Au4Ge3InLa2 [P-4m2] by ML-DFT-r2SCAN → G-modulus 32.5 GPa
As12HfIr4 [Im-3] by ML-DFT-r2SCAN → G-modulus 83 GPa
Ba4Ga2O5S5Sc2 [Cmc2_1] by ML-DFT-r2SCAN → G-modulus 34.5 GPa
Hf4TaC4 [C2221] by ML-DFT-PBEsol → G-modulus 156 GPa
Co12Cr9SbSn2Te4 [I-4m2] by ML-DFT-r2SCAN → G-modulus 70 GPa
CrMg24Te32Zn7 [P-42m] by ML-r2SCAN+rVV10 → G-modulus 13.7 GPa
Y3NiGa3Ge2 [P-62m] by ML-DFT-PBEsol → G-modulus 48.5 GPa
Ga14Mg3O24 [P-3m1] by ML-DFT-r2SCAN → G-modulus 86 GPa
LuO24Sc8V7 [P-3m1] by ML-r2SCAN+U → G-modulus 85 GPa
La4GaPS2 [P2/m] by ML-r2SCAN+rVV10 → G-modulus 37.3 GPa
Y3Ag2Ga4 [C2/m] by ML-DFT-r2SCAN → G-modulus 51 GPa
GdRhTe [P6_3mc] by ML-DFT-r2SCAN → G-modulus 34.4 GPa